## MnHg₂S₃ [Cc]
ML-DFT (r2SCAN) results
bulk modulus: 58 GPa

## Gd₅Na₉Rb₆F₃₀ [P4̄m2]
ML-DFT (r2SCAN) results
bulk modulus: 44 GPa

## Pd₂Mg₃La₂ [C2/m]
ML-DFT (r2SCAN) results
bulk modulus: 56 GPa

## Si₅Se₆S₄ [I4̄]
ML-r2SCAN+rVV10 results
bulk modulus: 13 GPa

## Sr3Al2O6 [R32]
ML-DFT (r2SCAN) results
bulk modulus: 90 GPa

## InCa₃Na₃P₄ [Fmm2]
ML-r2SCAN+rVV10 results
bulk modulus: 40 GPa

## Ba5Ga2 [C2/c]
ML-DFT (r2SCAN) results
bulk modulus: 14 GPa

## Ir₂NZr [Fm3̄m]
ML-DFT (r2SCAN) results
bulk modulus: 266 GPa

## Ca₃BN₃ [P4/mmm]
ML-DFT (r2SCAN) results
bulk modulus: 86 GPa

## PaFe₃Ge₃BiSb₃ [P4/nmm]
ML-DFT (r2SCAN) results
bulk modulus: 80 GPa

## TbZr2TiNi2Ge [R3m]
ML-DFT (r2SCAN) results
bulk modulus: 114 GPa

## Er₄P₃S [Cmmm]
ML-DFT (r2SCAN) results
bulk modulus: 98 GPa